These calculated values have been blurred a little, so none is exact

We ran approximate r2SCAN on Mg migration by the interstitial mechanism in AlAs (space group F-43m) (zinc-blende, charge +2) and found that its energy barrier for three-dimensional migration is 0.82 eV.
We ran approximate r2SCAN on manganese interstitial migration in monoclinic hafnium oxide (triply positive, unpaired electrons: 4) and found that its barrier to migration along the (1 0 0) plane is 3.13 eV.